{"compound": "Pt3La", "space_group": "P-6m2", "method": "ML-r2SCAN", "−Re(ε)/Im(ε) at a wavelength of 633 nm": 0.06}
{"compound": "Mn6Zn5Mo", "space_group": "Cmmm, No. 65", "method": "ML-r2SCAN", "−Re(ε)/Im(ε) at a wavelength of 633 nm": 0.05}
{"compound": "Sr3Au2Al4", "space_group": "C2/m, No. 12", "method": "ML-r2SCAN", "−Re(ε)/Im(ε) at a wavelength of 633 nm": 0.54}
{"compound": "La2ZnPt7", "space_group": "P4mm, No. 99", "method": "ML-r2SCAN", "−Re(ε)/Im(ε) at a wavelength of 633 nm": 0.09}
{"compound": "SrZn3Cu3Ni14", "space_group": "Cmcm, No. 63", "method": "ML-r2SCAN", "−Re(ε)/Im(ε) at a wavelength of 633 nm": 0.45}
{"compound": "VNb2FeCo2", "space_group": "Fmm2, No. 42", "method": "ML-r2SCAN", "−Re(ε)/Im(ε) at a wavelength of 633 nm": 0.04}
{"compound": "La2IrCuIn4", "space_group": "Amm2", "method": "ML-r2SCAN", "−Re(ε)/Im(ε) at a wavelength of 633 nm": 0.03}
{"compound": "V6Ta5Si", "space_group": "P-3m1, No. 164", "method": "ML-r2SCAN", "−Re(ε)/Im(ε) at a wavelength of 633 nm": 0.12}
{"compound": "HoMn4Al2B14", "space_group": "P-6c2", "method": "ML-r2SCAN", "−Re(ε)/Im(ε) at a wavelength of 633 nm": 0.01}
{"compound": "YMgAg6", "space_group": "C2/m, No. 12", "method": "ML-r2SCAN", "−Re(ε)/Im(ε) at a wavelength of 633 nm": 0.83}
{"compound": "Ca2LaSi6Au15", "space_group": "P2/c", "method": "ML-r2SCAN", "−Re(ε)/Im(ε) at a wavelength of 633 nm": 0.26}
{"compound": "HfOsAs", "space_group": "P31m, No. 157", "method": "ML-r²SCAN+rVV10", "−Re(ε)/Im(ε) at a wavelength of 633 nm": 0.03}
{"compound": "La6AsS4", "space_group": "Cmcm, No. 63", "method": "ML-r2SCAN", "−Re(ε)/Im(ε) at a wavelength of 633 nm": 0.69}
{"compound": "AlNiB", "space_group": "P6_3/mmc, No. 194", "method": "ML-r2SCAN", "−Re(ε)/Im(ε) at a wavelength of 633 nm": 0.13}
{"compound": "AgSbTe4", "space_group": "Cmcm, No. 63", "method": "ML-r²SCAN+rVV10", "−Re(ε)/Im(ε) at a wavelength of 633 nm": 0.71}
{"compound": "Y2NbMg", "space_group": "Imm2, No. 44", "method": "ML-r2SCAN", "−Re(ε)/Im(ε) at a wavelength of 633 nm": 0.16}
{"compound": "Ba4SrTa2Ga4Ag", "space_group": "P21/m", "method": "ML-r2SCAN", "−Re(ε)/Im(ε) at a wavelength of 633 nm": 0.04}
{"compound": "La6Y8Sb8Rh15", "space_group": "I4/mmm, No. 139", "method": "ML-r2SCAN", "−Re(ε)/Im(ε) at a wavelength of 633 nm": 0.01}
{"compound": "SrSc2Pt9", "space_group": "R-3m, No. 166", "method": "ML-r2SCAN", "−Re(ε)/Im(ε) at a wavelength of 633 nm": 0.26}
{"compound": "Hf2TaN", "space_group": "P4/mmm, No. 123", "method": "ML-r2SCAN", "−Re(ε)/Im(ε) at a wavelength of 633 nm": 0.17}
{"compound": "Hf11Mn8AlCu3Rh", "space_group": "P4/mmm", "method": "ML-r2SCAN", "−Re(ε)/Im(ε) at a wavelength of 633 nm": 0.03}
{"compound": "LaMgGa6", "space_group": "Pmm2", "method": "ML-r2SCAN", "−Re(ε)/Im(ε) at a wavelength of 633 nm": 0.51}
{"compound": "Nb2Ni2Sn", "space_group": "P42/mnm", "method": "ML-r2SCAN", "−Re(ε)/Im(ε) at a wavelength of 633 nm": 0.00}
{"compound": "Sc4MnGa", "space_group": "C2/c, No. 15", "method": "ML-r2SCAN", "−Re(ε)/Im(ε) at a wavelength of 633 nm": 0.11}